# Estimates from a network trained on simulations for possibly hypothetical materials

We ran ML-r2SCAN+rVV10 with HSE06 band edges on 1L arsenene supported on Ni (111) (remark: this method failed a lab check) and found that its n-type Schottky barrier height is 0.9 eV.
We ran ML-r2SCAN+rVV10 with HSE06 band edges on monolayer SnS on Tl(10-10) (remark: this method failed a lab check) and found that its n-type Schottky barrier height is 0.7 eV.
We ran ML-r2SCAN+rVV10 with HSE06 band edges on monolayer MoSe2 on Mo(100) (remark: this method failed a lab check) and found that its n-type Schottky barrier height is 0.7 eV.
We ran ML-r2SCAN+rVV10 with HSE06 band edges on monolayer MoSSe (Se side down) on As(0001) (remark: this method failed a lab check) and found that its n-type Schottky barrier height is 0.7 eV.
When 1L α-In2Se3 (tetrahedral In down) supported on TaS2 is calculated with ML-r2SCAN+rVV10 with HSE06 band edges (remark: this method failed a lab check), the n-type Schottky barrier height is 1.4 eV.
When monolayer GaS on Co(0001) is calculated with ML-r2SCAN+rVV10 with HSE06 band edges (remark: this method failed a lab check), the n-type Schottky barrier height is 0.6 eV.
When monolayer MoSe2 on Ag(100) is calculated with ML-r2SCAN+rVV10 with HSE06 band edges (remark: this method failed a lab check), the n-type Schottky barrier height is 0.5 eV.
When 1L MoTe2 supported on Ta2Se is calculated with ML-r2SCAN+rVV10 with HSE06 band edges (remark: this method failed a lab check), the n-type Schottky barrier height is 0.3 eV.
When 1L Sb2Te3 supported on Fe (110) is calculated with ML-r2SCAN+rVV10 with HSE06 band edges (remark: this method failed a lab check), the n-type Schottky barrier height is -0.3 eV.
When monolayer MoSi2N4 on VS2 is calculated with ML-r2SCAN+rVV10 with HSE06 band edges (remark: this method failed a lab check), the n-type Schottky barrier height is 1.9 eV.
When monolayer phosphorene on Pt3Sn(111) is calculated with ML-r2SCAN+rVV10 with HSE06 band edges (remark: this method failed a lab check), the n-type Schottky barrier height is 0.4 eV.
We ran ML-r2SCAN+rVV10 with HSE06 band edges on 1L HfS2 supported on CuZn (110) (remark: this method failed a lab check) and found that its n-type Schottky barrier height is 0.3 eV.
We ran ML-r2SCAN+rVV10 with HSE06 band edges on 1L WSe2 supported on 1T-TaSe2 (remark: this method failed a lab check) and found that its n-type Schottky barrier height is 1.4 eV.
We ran ML-r2SCAN+rVV10 with HSE06 band edges on 1L GaS supported on NiTe2 (remark: this method failed a lab check) and found that its n-type Schottky barrier height is 1.0 eV.
We ran ML-r2SCAN+rVV10 with HSE06 band edges on 1L PtTe2 supported on NiSi2 (110) (remark: this method failed a lab check) and found that its n-type Schottky barrier height is 0.8 eV.
We ran ML-r2SCAN+rVV10 with HSE06 band edges on 1L WSi2N4 supported on NbN (100) (remark: this method failed a lab check) and found that its n-type Schottky barrier height is 0.1 eV.
When 1L WSSe (S side down) supported on AuAl2 (111) is calculated with ML-r2SCAN+rVV10 with HSE06 band edges (remark: this method failed a lab check), the n-type Schottky barrier height is 0.4 eV.
We ran ML-r2SCAN+rVV10 with HSE06 band edges on 1L MoSe2 supported on Ag (110) (remark: this method failed a lab check) and found that its n-type Schottky barrier height is 0.4 eV.
When monolayer α-In2Se3 (octahedral In down) on ZrC(100) is calculated with ML-r2SCAN+rVV10 with HSE06 band edges (remark: this method failed a lab check), the n-type Schottky barrier height is -0.5 eV.
When 1L Sb2Te3 supported on TiTe2 is calculated with ML-r2SCAN+rVV10 with HSE06 band edges (remark: this method failed a lab check), the n-type Schottky barrier height is 0.4 eV.
We ran ML-r2SCAN+rVV10 with HSE06 band edges on 1L PbI2 supported on Co (10-10) (remark: this method failed a lab check) and found that its n-type Schottky barrier height is -0.1 eV.
We ran ML-r2SCAN+rVV10 with HSE06 band edges on 1L MoS2 supported on graphite (remark: this method failed a lab check) and found that its n-type Schottky barrier height is 0.4 eV.
When 1L MoS2 supported on TiC (100) is calculated with ML-r2SCAN+rVV10 with HSE06 band edges (remark: this method failed a lab check), the n-type Schottky barrier height is 0.5 eV.
We ran ML-r2SCAN+rVV10 with HSE06 band edges on 1L MoSSe (Se side down) supported on CoSi2 (111) (remark: this method failed a lab check) and found that its n-type Schottky barrier height is 1.4 eV.